Machine-learning estimates for known or invented materials (not simulated directly):

ML-DFT (r2SCAN) run on YCoZn2 [Cmcm] finished: unscreened plasma frequency = 3.12 eV
ML-DFT (r2SCAN) run on amorphous Al60Si34La6 oxynitride with 6% N (remark: a learned potential made the glass) finished: formation energy per atom = -2.96 eV per atom
ML-hybrid DFT (HSE06) run on Hf3N4 [Fd-3m], (100) surface, from the bulk band edges finished: valence band maximum below the vacuum level = 4.96 eV
ML-r²SCAN+rVV10 run on BiS2Y4 [Cmcm, #63] finished: estimated energy gap = 0.00 eV